Neural-network predictions for known or invented materials (not simulated directly).

When an aluminum-on-antimony antisite in Ba$_3$AlSb$_3$ (space group #64) is calculated with ML-r²SCAN+rVV10 with HSE06 band edges (remark: further charges may be stable), the (+/0) defect level above the top of the valence band is 0.24 eV.

When substitutional cobalt on the yttrium site in yttrium oxyfluoride (YOF) (space group #129) is calculated with ML-r²SCAN with HSE06 band edges (remark: further charges may be stable), the (+/0) defect level above the top of the valence band is 1.30 eV.

When substitutional bromine on the sulfur site in dicesium disulfide (Cs$_2$S$_2$) (space group #189) is calculated with ML-DD-RSH-CAM (remark: further charges may be stable), the (+/0) defect level above the top of the valence band is 1.73 eV.

We ran ML-r²SCAN with HSE06 band edges on substitutional barium on the strontium site in Sr$_5$Ge$_2$N$_6$ (space group #15) (remark: further charges may be stable) and found that its (+/0) defect level above the top of the valence band is 0.22 eV.